Crystal; Space group; Case; Method; Remark; Result
CsNd3Zn3As4Au; I-43d; -; ML-r2SCAN; -; elastic shear modulus 30 GPa
Ce6OsBr10; P-1, no. 2; -; ML-r²SCAN+rVV10; -; conduction-band effective mass 16 m_0
indium phosphide (110)/erbium bismuthide interface; -; -; ML-r2SCAN; -; interfacial energy γ -0.3 J/m²
NaYSn; P63/mmc; -; ML-r2SCAN; -; elastic shear modulus 31 GPa
PbHgSe2; P3m1; Ca on Hg's site, in the growth that favours it most; ML-r²SCAN+rVV10 with HSE06 band edges; further charges may be stable; formation energy for EF in the middle of the band gap 0.6 eV
bilayer Nb2PdTe6; -; -; ML-r²SCAN+rVV10; this method failed a lab check; interfacial work of separation 0.36 J/m²
Pm2Mn2O7; Fd-3m, no. 227; -; ML-r²SCAN+U; -; bulk modulus B0 199 GPa
ErPd3B; Pm-3m, no. 221; neutral boron vacancy (V_B), B-rich; ML-r2SCAN; -; formation enthalpy -0.4 eV